interface of In0.8125Ga0.1875As0.4375P0.5625 with AlAsSb (Sb content 43.75%) (substrate: InP(001)) by ML-HSE06 with spin–orbit coupling (remark: this method failed a lab check) → valence band lineup (In0.8125Ga0.1875As0.4375P0.5625 measured from AlAs0.5625Sb0.4375) -0.2 eV
In0.5Ga0.5As0.9375Sb0.0625/AlSb on InP(001) by ML-HSE06 with spin–orbit coupling (remark: this method failed a lab check) → valence band lineup (In0.5Ga0.5As0.9375Sb0.0625 measured from AlSb) -0.3 eV
interface of ZnCdSe (Zn content 68.75%) with ZnMgSe (Zn content 6.25%) (substrate: GaSb(001)) by ML-HSE06 with spin–orbit coupling (remark: this method failed a lab check) → valence band lineup (Zn0.6875Cd0.3125Se measured from Zn0.0625Mg0.9375Se) 0.8 eV
interface of InAlAs (In content 75%) with InAlAs (In content 81.25%) (substrate: InP(001)) by ML-HSE06 with spin–orbit coupling (remark: this method failed a lab check) → valence band lineup (In0.75Al0.25As measured from In0.8125Al0.1875As) 0.0 eV
In0.75Al0.25As0.75Sb0.25/Al0.4375Ga0.5625Sb on GaSb(110) by ML-HSE06 with spin–orbit coupling (remark: this method failed a lab check) → valence band lineup (In0.75Al0.25As0.75Sb0.25 measured from Al0.4375Ga0.5625Sb) -0.3 eV
interface of InGaAs (In content 68.75%) with InAlSb (In content 50%) (substrate: GaSb(001)) by ML-HSE06 with spin–orbit coupling (remark: this method failed a lab check) → valence band lineup (In0.6875Ga0.3125As measured from In0.5Al0.5Sb) -0.4 eV
interface of InAlAs (In content 81.25%) with InPSb (Sb content 25%) (substrate: InAs(001)) by ML-HSE06 with spin–orbit coupling (remark: this method failed a lab check) → valence band lineup (In0.8125Al0.1875As measured from InP0.75Sb0.25) -0.1 eV
In0.1875Ga0.8125As0.6875Sb0.3125/In0.25Al0.75As0.5Sb0.5 on In0.875Al0.125As(001) by ML-HSE06 with spin–orbit coupling (remark: this method failed a lab check) → valence band lineup (In0.1875Ga0.8125As0.6875Sb0.3125 measured from In0.25Al0.75As0.5Sb0.5) 0.4 eV
Sn/ZnS0.8125Te0.1875 on Si(001) by ML-HSE06 with spin–orbit coupling (remark: this method failed a lab check) → valence band lineup (Sn measured from ZnS0.8125Te0.1875) 1.6 eV
interface of InAlAs (In content 37.5%) with AlPSb (Sb content 62.5%) (substrate: InAs(001)) by ML-HSE06 with spin–orbit coupling (remark: this method failed a lab check) → valence band lineup (In0.375Al0.625As measured from AlP0.375Sb0.625) -0.2 eV
interface of In0.125Al0.125Ga0.75Sb with InAsP (P content 62.5%) (substrate: InAs(001)) by ML-HSE06 with spin–orbit coupling (remark: this method failed a lab check) → valence band lineup (In0.125Al0.125Ga0.75Sb measured from InAs0.375P0.625) 0.8 eV
interface of CdTe with HgCdTe (Hg content 37.5%) (substrate: MgTe(001)) by ML-HSE06 with spin–orbit coupling (remark: this method failed a lab check) → valence band lineup (CdTe measured from Hg0.375Cd0.625Te) -0.2 eV
interface of InAsSb (Sb content 6.25%) with InAsP (P content 87.5%) (substrate: InP(001)) by ML-HSE06 with spin–orbit coupling (remark: this method failed a lab check) → valence band lineup (InAs0.9375Sb0.0625 measured from InAs0.125P0.875) 0.6 eV
interface of InAs with Zn0.4375Cd0.5625S0.6875Te0.3125 (substrate: InAs0.4375P0.5625(001)) by ML-HSE06 with spin–orbit coupling (remark: this method failed a lab check) → valence band lineup (InAs measured from Zn0.4375Cd0.5625S0.6875Te0.3125) 0.6 eV
GaN/Cd0.1875Zn0.8125O on AlN(0001) by ML-HSE06 with spin–orbit coupling (remark: this method failed a lab check) → valence band lineup (GaN measured from Cd0.1875Zn0.8125O) -0.2 eV
interface of GaSb with AlGaSb (Al content 75%) (substrate: InP(001)) by ML-HSE06 with spin–orbit coupling (remark: this method failed a lab check) → valence band lineup (GaSb measured from Al0.75Ga0.25Sb) 0.3 eV
interface of HgZnTe (Hg content 43.75%) with CdMgTe (Cd content 87.5%) (substrate: Hg0.375Cd0.625Te(001)) by ML-HSE06 with spin–orbit coupling (remark: this method failed a lab check) → valence band lineup (Hg0.4375Zn0.5625Te measured from Cd0.875Mg0.125Te) 0.4 eV
interface of ZnMgSe (Zn content 50%) with InGaAs (In content 50%) (substrate: Si(001)) by ML-HSE06 with spin–orbit coupling (remark: this method failed a lab check) → valence band lineup (Zn0.5Mg0.5Se measured from In0.5Ga0.5As) -1.5 eV
interface of InAlAs (In content 43.75%) with In0.25Al0.3125Ga0.4375As0.25Sb0.75 (substrate: GaSb(001)) by ML-HSE06 with spin–orbit coupling (remark: this method failed a lab check) → valence band lineup (In0.4375Al0.5625As measured from In0.25Al0.3125Ga0.4375As0.25Sb0.75) -0.5 eV
interface of InGaAs (In content 37.5%) with Al0.25Ga0.75As0.8125Sb0.1875 (substrate: GaP(001)) by ML-HSE06 with spin–orbit coupling (remark: this method failed a lab check) → valence band lineup (In0.375Ga0.625As measured from Al0.25Ga0.75As0.8125Sb0.1875) 0.0 eV
Cd0.0625Mg0.9375Se/Zn0.4375Mg0.5625S0.4375Se0.5625 on GaSb(001) by ML-HSE06 with spin–orbit coupling (remark: this method failed a lab check) → valence band lineup (Cd0.0625Mg0.9375Se measured from Zn0.4375Mg0.5625S0.4375Se0.5625) -0.3 eV
interface of InAsP (P content 43.75%) with AlGaSb (Al content 43.75%) (substrate: AlAs(001)) by ML-HSE06 with spin–orbit coupling (remark: this method failed a lab check) → valence band lineup (InAs0.5625P0.4375 measured from Al0.4375Ga0.5625Sb) -0.8 eV
In0.125Ga0.875As0.625P0.375/Al0.1875Ga0.8125As0.8125P0.1875 on GaAs(001) by ML-HSE06 with spin–orbit coupling (remark: this method failed a lab check) → valence band lineup (In0.125Ga0.875As0.625P0.375 measured from Al0.1875Ga0.8125As0.8125P0.1875) 0.0 eV
interface of InGaAs (In content 18.75%) with MgS (substrate: GaAs(001)) by ML-HSE06 with spin–orbit coupling (remark: this method failed a lab check) → valence band lineup (In0.1875Ga0.8125As measured from MgS) 2.5 eV